Approximate values from a learned model for possibly hypothetical materials (not calculations):

formula  symmetry  case  functional  remark  result
Ca₂ScO₃I  P4/nmm, tetragonal  -  ML-r2SCAN+rVV10 shifted to the HSE06 gap  -  ideal solar conversion efficiency of a 0.5 micron thick PV cell without phonon-assisted absorption 0.0 %
NaAmFe₉Ni₂O₁₈  C2/c, monoclinic  -  ML-r2SCAN+U+rVV10  -  cell volume per atom 10.7 Å3/atom
Hf₂V₂Ti₃  C2/m, monoclinic  -  ML-r2SCAN  -  reflectivity (550 nm) 53.5 %
K2MgI3Cl  Immm  -  ML-r2SCAN shifted to the HSE06 gap + spin-orbit coupling  -  birefringence at 589 nm 0.050
TaNb₂InN₆ (110) surface  Pna2₁, orthorhombic  from the bulk band edges  ML-r2SCAN  -  electron affinity χ 4.16 eV
Ba₃BAsSeS₇  Pnma, orthorhombic  T/K = 300  ML-r2SCAN+rVV10  -  heat-capacity-weighted anharmonic linewidth (% of frequency) 4.68
Cu₃Au(111) on top of rock salt-type NaF(001)  -  -  ML-r2SCAN+rVV10  this method failed a lab check  work of adhesion W_ad (at most 2γ_metal) 0.389 J m-2
V₂PtGe₆  Amm2, orthorhombic  -  ML-r2SCAN  -  bare Drude plasma energy 2.34 eV